Estimated by a model fitted to DFT

At the estimated r2SCAN+rVV10 level, ThP(100) (Fm-3m) on a Ge4As2Te7(0001) (R-3m) substrate (remark: this method failed a lab check: work of separation) shows an interfacial work of separation of 0.9 J m⁻². According to estimated r2SCAN+rVV10, LiZn(111) (Fd-3m) on a ZrGe2(021) (Cmcm) substrate has an interfacial work of separation of 1.55 J m⁻². At the estimated r2SCAN+rVV10 level, HfO2(10-1) (P21/c) on a Ba2HfS4(001) (I4/mmm) substrate shows an interfacial work of separation of 1.05 J m⁻². According to estimated r2SCAN+rVV10, TaAs2(20-1) (C2/m) on an Ac2O3(0001) (P-3m1) substrate (remark: this method failed a lab check: work of separation) has an interfacial work of separation of 1.36 J m⁻². According to estimated r2SCAN+rVV10, NbB2(0001) (P6/mmm) on a Nb6C5(11-1) (C2/m) substrate has an interfacial work of separation of 4.23 J m⁻². At the estimated r2SCAN+rVV10 level, TiAl(110) (P4/mmm) on an Au(111) (Fm-3m) substrate shows an interfacial work of separation of 3.16 J m⁻². According to estimated r2SCAN+rVV10, R32 Ni3S2(10-11) on Pm-3m FeCo(110) has an interfacial work of separation of 2.84 J m⁻². At the estimated r2SCAN+rVV10 level, RbCaF3(100) (Pm-3m) on a MgF2(101) (P42/mnm) substrate shows an interfacial work of separation of 0.99 J m⁻². According to estimated r2SCAN+rVV10, HfO2(111) (P21/c) on a BiOBr(001) (P4/nmm) substrate has an interfacial work of separation of 0.29 J m⁻². At the estimated r2SCAN+rVV10 level, InTaO4(010) (P2/c) on a TaBO4(110) (I41/amd) substrate shows an interfacial work of separation of 0.7 J m⁻². According to estimated r2SCAN+rVV10, ZnSiO3(110) (C2/c) on a FeP2(010) (Pnnm) substrate has an interfacial work of separation of 1.11 J m⁻². At the estimated r2SCAN+rVV10 level, the B-terminated TiB2(0001) (aluminium diboride type)/Sr(001) interface (remark: this method has passed no lab check, and failed one on pairs that react) shows an interfacial work of separation of 3.01 J m⁻². According to estimated r2SCAN+rVV10, LuMg(111) (Pm-3m) on an AlB2(0001) (P6/mmm) substrate has an interfacial work of separation of 3.81 J m⁻². According to estimated r2SCAN+rVV10, ZrSiSe(001) (P4/nmm) on an InGaAs2(001) (P-4m2) [zincblende (100)] substrate (remark: this method failed a lab check: work of separation) has an interfacial work of separation of 0.36 J m⁻². At the estimated r2SCAN+rVV10 level, P63/mmc NiSb(10-11) on P63/mmc Er(10-10) shows an interfacial work of separation of 3.41 J m⁻². According to estimated r2SCAN+rVV10, La(001) on TiSi2(001) (C49 structure) (remark: this method has passed no lab check, and failed one on pairs that react) has an interfacial work of separation of 2.39 J m⁻². At the estimated r2SCAN+rVV10 level, InP(100) (F-43m) on a KErS2(10-14) (R-3m) substrate shows an interfacial work of separation of 0.79 J m⁻². At the estimated r2SCAN+rVV10 level, Fm-3m Pt(110) on I41/amd TiO2(112) (remark: this method failed a lab check: work of separation) shows an interfacial work of separation of 1.22 J m⁻². At the estimated r2SCAN+rVV10 level, Fd-3m YRh2(111) on Pnnm CaCl2(110) (remark: this method failed a lab check: work of separation) shows an interfacial work of separation of 0.88 J m⁻². At the estimated r2SCAN+rVV10 level, Pt(111) (Fm-3m) on a KNbO3(100) (Amm2) substrate (remark: this method failed a lab check: work of separation) shows an interfacial work of separation of 0.55 J m⁻². According to estimated r2SCAN+rVV10, Fm-3m CeO2(111) on I-42m Ag2BaGeS4(100) has an interfacial work of separation of 0.59 J m⁻². According to estimated r2SCAN+rVV10, ZrS3(001) (P21/m) on a ZrO2(110) (Fm-3m) substrate has an interfacial work of separation of 0.63 J m⁻². According to estimated r2SCAN+rVV10, NbN(10-11) (P-6m2) on a Ca(100) (Fm-3m) substrate has an interfacial work of separation of 2.33 J m⁻². According to estimated r2SCAN+rVV10, P42/mnm TaO2(100) on Pbcm PbO(100) (remark: this method failed a lab check: work of separation) has an interfacial work of separation of 0.44 J m⁻².